# Values estimated by a neural network for real and hypothetical materials (not calculations)

[ML-r2SCAN meta-GGA] interface between Be₃Ir and ZrO₂ (remark: a learned potential made the glass): unrelaxed work of separation = 3.72 J/m²
[ML-r2SCAN meta-GGA] crystalline Ta3BeN4 on amorphous Al2O3 (remark: a learned potential made the glass): unrelaxed work of separation = 1.41 J/m²